Estimated by a model fitted to DFT

With ML-predicted r²SCAN, we obtain for Ti diffusing interstitially in cubic silicon carbide [F-43m, no. 216] (3C, 2+ charge state) a migration barrier of 2.58 eV.

With estimated HSE, we obtain for a $\mathrm{Sn_{Al}}$-$\mathrm{F_{i}}$ pair in sapphire (alumina) an E$_{bind}$ (($\mathrm{Sn_{Al}}$-$\mathrm{F_{i}}$)$^{2-}$ from $\mathrm{Sn_{Al}}^{1-}$ + $\mathrm{F_{i}}^{1-}$, energy released on pairing) of 0.16 eV.

With surrogate HSE, we obtain for a $\mathrm{Li_{Hf}}$-$\mathrm{Li_{i}}$ pair in monoclinic hafnium oxide [P2$_1$/c, no. 14] an E$_{bind}$ (Fermi level in the middle of the gap, energy released on pairing) of 1.87 eV.

With surrogate HSE, we obtain for Ba on Zr's site next to Nb on Zr's site in monoclinic ZrO2 [P21/c] (remark: shallow levels aren't counted) a (2+/1+) CTL above the VBM of 0.54 eV.

With estimated HSE, we obtain for a $\mathrm{F_{As}}$-$\mathrm{Si_{As}}$ pair in zinc-blende gallium arsenide an E$_{bind}$ (neutral pair from neutral constituents, energy released on pairing) of 1.15 eV.